Estimates, from a fitted model

Answer: the room-temperature ML-estimated bandgap of TaC3Br3Cl26 is 2.3 electron-volts.
"SrReBrO4","ML-estimated band gap","3.2 electron volts"
Correction: the ML-estimated band gap of rhombohedral Tl0.15CrS2Ag0.85 [R3m] is 0.98 electron volts.
Reminder to self: ML-estimated bandgap of KGaS2 = 3.45 eV.
ML-estimated band gap E_g of Cs0.1K0.9S is 2.3 electronvolts at RT.
In addition, the ML-estimated E_g of CrNiAsRhO4 is 2.23 eV.
Table 1. Selected properties of ZrCuO3. ML-estimated band gap energy: 2.68 eV
The ML-estimated forbidden gap of MgGeP2 is roughly 2.1 eV.
The standard ML-estimated fundamental gap of Cd0.99Ga0.01O is 2.54 eV.
We take the ML-estimated band-gap energy of Y4Er2S5O20 to be 6.64 eV.
Moreover, Ba2NaBi2PF16 has an ML-estimated band gap energy of 5.46 eV.
Datasheet — InP0.96Sb0.04
ML-estimated band gap ........ 1.32 eV
cubic Mg2Ge0.42Si0.58 [Fm-3m] — ML-estimated band gap: 0.91 eV
Typical ML-estimated energy gap of MnGd2ZnO6: 1.91 eV
Using cubic Ni3CoO4 (Pm-3n)? Its ML-estimated fundamental band gap is 3.02 electron volts.
The tabulated ML-estimated energy gap of Gd5Re2O12 is 1.05 eV.